According to ML-r2SCAN, Rh5Co3Zn13Al3Zr12 (space group No. 216) has a room-temperature resistivity of 165 uOhm cm.
According to an ML model of a dielectric-dependent hybrid + spin-orbit coupling, the CaSnO3/YInO3 interface, coherently strained to (001)-oriented LaAlO3 (remark: this method failed a lab check) has a valence band lineup (CaSnO3 measured from YInO3) of -1.06 eV.
According to ML-r2SCAN, Nd2Mn3Bi9As7 (space group Fmmm) has a ħω_p of 2.95 eV.
At the ML-r2SCAN with HSE06's shift level, amorphous Cu oxide (remark: a learned potential made the glass; this method failed a lab check) shows an estimated Tauc-plot optical bandgap of 3.23 eV.
At the ML-r2SCAN level, magnesium cadmium oxide (Mg7Cd2O9) (space group No. 71) shows an incompressibility of 161 GPa.
According to ML-r2SCAN+rVV10, bilayer PtTe (remark: this method failed a lab check) has an interlayer separation energy of 0.712 J/m2.
At the ML-r2SCAN with HSE06 band edges level, a Ti2N contact on Cd2SeTe(001) (remark: this method failed a lab check) shows a ΦBn of -0.05 eV.
According to ML-r2SCAN, a W3La gate on a-Al2O3 (remark: a learned potential made the glass; this method failed a lab check) has a metal gate effective work function of 3.43 eV.
According to ML-r2SCAN, amorphous Ca0.61B0.3P0.09O1.285 (remark: a learned potential made the glass) has a DC dielectric constant of 10.2.
According to ML-HSE06 + spin-orbit coupling, the AlSb/GaAs1−xSbx (x = 0.5625) interface, coherently strained to (001)-oriented GaSb (remark: this method failed a lab check) has a conduction band lineup (GaAs0.4375Sb0.5625 measured from AlSb) of -0.86 eV.
At the ML-HSE06 + spin-orbit coupling level, InP/In0.5625Ga0.4375As0.8125Sb0.1875 on InP(110) (remark: this method failed a lab check) shows a valence band lineup (InP measured from In0.5625Ga0.4375As0.8125Sb0.1875) of -0.74 eV.
According to ML-r2SCAN, crystalline Hf3MoC4 on amorphous HfO2 (remark: a learned potential made the glass; this method failed a lab check) has a metal gate effective work function of 4.12 eV.